Properties predicted by machine learning for possibly hypothetical materials:

Ru(0001) on MoB2(10−14) (rhombohedral MoB2 structure)
functional: ML-r2SCAN+rVV10
remark: this method failed a lab check
W_sep: 4.40 J/m2

cubic InSb(111)A on a tetragonal GeO2(100) substrate
functional: ML-r2SCAN+rVV10
remark: this method failed a lab check
W_sep: 0.58 J/m2

NiAl(110)/1L phosphorene junction
functional: ML-r2SCAN+rVV10 with HSE06 band edges
remark: this method failed a lab check
electron Schottky barrier: 0.46 eV

amorphous Hf58Y42 oxide
functional: ML-r2SCAN with HSE06's shift
remark: a learned potential made the glass; this method failed a lab check
predicted band gap energy by the Tauc method: 5.49 eV

InxAl1−xP (x = 0.875)/GaAs1−xSbx (x = 0.5625) interface on In0.8125Al0.1875P(001)
functional: ML-HSE06+SOC
remark: this method failed a lab check
valence band offset of In0.875Al0.125P with respect to GaAs0.4375Sb0.5625: -1.03 eV

(001) O5RbTiV surface (Pnma)
functional: ML-r2SCAN+U+rVV10
ionization potential: 6.05 eV

Ti (titanium) (P6/mmm), Rh at infinite dilution
functional: ML-DFT (r2SCAN)
solution enthalpy referenced to the pure solute element: -0.98 eV

Br7MoV (P1)
functional: ML-r2SCAN+rVV10
heat of formation: -0.82 eV atom⁻¹

HNa3OTe (R3m), tellurium-on-hydrogen antisite defect
functional: ML-r2SCAN with HSE06 band edges
remark: further charges may be stable
trap level Et − Ev (0/-): 1.43 eV

Ag2Cd3O14P4 (P-1)
functional: ML-DFT (r2SCAN)
effective mass of electrons: 0.45 m₀

Br2F22LaNp7 (P2_13)
functional: ML-r2SCAN+U
effective mass of electrons: 48 m₀

amorphous Ge42Se11Te38S9
functional: ML-r2SCAN+rVV10
remark: a learned potential made the glass
formation energy: -0.02 eV atom⁻¹

NbO5Ta (P2_1/c), neutral tantalum monovacancy, Ta-rich
functional: ML-DFT (r2SCAN)
defect formation energy: 15.81 eV

B0.5Si0.5O0.7N0.7 gate dielectric on 4H-SiC
functional: ML-r2SCAN with hybrid band edges
remark: a learned potential made the glass; this method failed a lab check
conduction band offset (CBO, B0.5Si0.5O0.7N0.7 minus 4H-SiC): 2.92 eV

P3121 GaAsO4(01-12) on P213 FeSi(100)
functional: ML-r2SCAN+rVV10
remark: this method failed a lab check
W_sep: 1.78 J/m2

C21H19N3O4 (P1), C migration by the vacancy mechanism, charge: 2, path: the easiest
functional: ML-r2SCAN on a learned potential's paths
migration energy barrier: 0.99 eV

C14H38N8NiO12 (P-1)
functional: ML-hybrid DFT (HSE06)
predicted VBM–CBM gap: 4.19 eV

Sn0.38In0.37W0.14Ge0.11O1.955 glass
functional: ML-r2SCAN+rVV10
remark: a learned potential made the glass
E-modulus: 99 GPa

Si0.86N0.14 glass (2.250 g/cc)
functional: ML-r2SCAN+rVV10
remark: a learned potential made the glass
formation energy: 0.03 eV atom⁻¹

BaBi2MnO5 (P4/mbm), native oxygen interstitial
functional: ML-r2SCAN with HSE06 band edges
remark: further charges may be stable
trap level Et − Ev (0/-): 0.75 eV

crystalline WAlN2/HfO2 interface, with 2 O/nm² at the interface
functional: ML-DFT (r2SCAN)
remark: a learned potential made the glass
unrelaxed interfacial separation energy per unit area: 3.72 J/m2

Ga2Hf5N8 (I4/mmm)
functional: ML-DFT-PBEsol
predicted VBM–CBM gap: 0.00 eV

Au3(AsF6)2F6 (P21/c)
functional: ML-r2SCAN+rVV10
effective mass of electrons: 18.2 m₀

Ti0.5Bi0.28Ga0.13Ta0.09O1.84 glass
functional: ML-r2SCAN+rVV10
remark: a learned potential made the glass
mass per unit volume: 6.13 g/cm3

bilayer LuHBr2
functional: ML-r2SCAN+rVV10
remark: this method failed a lab check
work of separation W_sep: 0.217 J/m2

CsRbHfF6 (P4/mbm)
functional: ML-DFT (r2SCAN)
effective mass of electrons: 0.54 m₀

Li(110) on TiO2(001) (anatase structure)
functional: ML-r2SCAN+rVV10
remark: this method failed a lab check
W_sep: 2.06 J/m2

cubic Cu3TaSe4(110) on a tetragonal CuInSe2(110) substrate
functional: ML-r2SCAN+rVV10
remark: this method failed a lab check
W_sep: 0.66 J/m2

(01-1) MoN2Sc surface (P-1), from the bulk band edges
functional: ML-DFT (r2SCAN)
ionization potential: 3.01 eV

Ag3S2Se2Ta (Pmn2_1)
functional: ML-hybrid DFT (HSE06)
predicted VBM–CBM gap: 2.25 eV

Nd4N2Se3 (Pnma)
functional: ML-r2SCAN+rVV10
effective mass of electrons: 0.92 m₀

LaNiSi3 (I4mm)
functional: ML-DFT (r2SCAN)
intrinsic resistivity at 300 K: 19.4 micro-ohm cm